Machine-learning estimates, not calculations

[surrogate r²SCAN+rVV10] C2/m TiO(001) on Pmmn Cu3Al(100): work of separation W_sep = 2.2 J/m2
[surrogate r²SCAN+rVV10] ZnSnP2(110) deposited on LaCrO3(001): work of separation W_sep = 1.6 J/m2
[surrogate r²SCAN+rVV10] Si(110) deposited on PbTe(110): work of separation W_sep = 1.1 J/m2
[surrogate r²SCAN+rVV10] Sc-terminated ScB2(11−21) (aluminium diboride structure) with an Y(0001) overlayer (remark: this method has passed no lab check, and failed one on pairs that react): work of separation W_sep = 2.1 J/m2
[surrogate r²SCAN+rVV10] TiW(110) [bcc (110)] deposited on VIr3(110): work of separation W_sep = 5.8 J/m2
[surrogate r²SCAN+rVV10] Ta4AlC3(0001) deposited on ZrW2(110): work of separation W_sep = 4.7 J/m2
[surrogate r²SCAN+rVV10] MoB(110) (α-MoB structure) with a Pt(111) overlayer (remark: this method has passed no lab check, and failed one on pairs that react): work of separation W_sep = 4.3 J/m2
[surrogate r²SCAN+rVV10] Y2C(0001) deposited on VIr3(110): work of separation W_sep = 4 J/m2
[surrogate r²SCAN+rVV10] cubic C(110) deposited on As2Se3(010): work of separation W_sep = 1 J/m2
[surrogate r²SCAN+rVV10] Ta2B(101) (CuAl2 structure) with a Pd(111) overlayer (remark: this method has passed no lab check, and failed one on pairs that react): work of separation W_sep = 4.9 J/m2
[surrogate r²SCAN+rVV10] YP(100) deposited on Be(0001): work of separation W_sep = 1.3 J/m2
[surrogate r²SCAN+rVV10] Re(0001) deposited on NaF(100) (remark: this method failed a lab check: work of separation): work of separation W_sep = 0.5 J/m2
[surrogate r²SCAN+rVV10] YNi2(111) deposited on PbS(100) (remark: this method failed a lab check: work of separation): work of separation W_sep = 2.3 J/m2
[surrogate r²SCAN+rVV10] BiNbO4(010) deposited on BiGaO3(001): work of separation W_sep = 0.7 J/m2
[surrogate r²SCAN+rVV10] Nb3Pt(111) deposited on NdPO4(001) (remark: this method failed a lab check: work of separation): work of separation W_sep = 1.9 J/m2
[surrogate r²SCAN+rVV10] P213 FeSi(100) on Fd-3m MgRh2O4(100): work of separation W_sep = 3.4 J/m2
[surrogate r²SCAN+rVV10] Mo3Te4(01-12) deposited on ThRh3(110): work of separation W_sep = 2.1 J/m2
[surrogate r²SCAN+rVV10] P6/mmm YCu5(10-10) on C2/c BiVO4(010) (remark: this method failed a lab check: work of separation): work of separation W_sep = 2.1 J/m2
[surrogate r²SCAN+rVV10] Pm-3m NdCd(110) on Fm-3m CoSi2(111): work of separation W_sep = 2.8 J/m2
[surrogate r²SCAN+rVV10] NaMgF3(010) deposited on ZnGeN2(010): work of separation W_sep = 1.4 J/m2
[surrogate r²SCAN+rVV10] Hf5Ge3(0001) deposited on La2O2Te(101) (remark: this method failed a lab check: work of separation): work of separation W_sep = 1.6 J/m2
[surrogate r²SCAN+rVV10] ScAlN2(010) [wurtzite (10-10)] deposited on Bi2TeO5(100): work of separation W_sep = 1.2 J/m2
[surrogate r²SCAN+rVV10] body-centered cubic W(110) deposited on CuInS2(103) (remark: this method failed a lab check: work of separation): work of separation W_sep = 2.6 J/m2
[surrogate r²SCAN+rVV10] Cu3Au(100) deposited on LaS(100): work of separation W_sep = 1.8 J/m2